Q: What does ML-r2SCAN+U give for cubic MoTl2KF6 (Fm-3m)?
A: The hole eff. mass is 15 m_e.

Q: What does ML-r2SCAN+rVV10 give for rhombohedral Ba3H2Si2O6 (R-3m)?
A: The hole eff. mass is 3.1 m_e.

Q: What does ML-r2SCAN+rVV10 give for monoclinic H12C11N12 (P21)?
A: The hole eff. mass is 11 m_e.

Task: estimate the ML-r2SCAN+U result for monoclinic CrSnS2O8 (C2/m).
Answer: hole eff. mass 15 m_e

Q: What does ML-r2SCAN+rVV10 give for monoclinic Zn2O2F4 (C2/m)?
A: The hole eff. mass is 11 m_e.

Q: What does ML-r2SCAN+rVV10 give for monoclinic benzenesulfonamide (Pc)?
A: The hole eff. mass is 7 m_e.

Q: What does ML-r2SCAN meta-GGA give for orthorhombic Al2KSbO6 (Cmcm)?
A: The hole eff. mass is 3.2 m_e.

Q: What does ML-r2SCAN+rVV10 give for orthorhombic SnMgRa2Te2O2 (Pbcm)?
A: The hole eff. mass is 1.0 m_e.

Q: What does ML-r2SCAN meta-GGA give for monoclinic SnBi2O5 (Cm)?
A: The hole eff. mass is 1.9 m_e.

Task: estimate the ML-r2SCAN meta-GGA result for trigonal VNa2Ra2PO8 (P31c).
Answer: hole eff. mass 6 m_e

Q: What does ML-r2SCAN+rVV10 give for monoclinic P12H14MnN2O8 (C2/m)?
A: The hole eff. mass is 12 m_e.

Q: What does ML-r2SCAN meta-GGA give for rhombohedral ThPd3Sr4O12 (R-3m)?
A: The hole eff. mass is 3 m_e.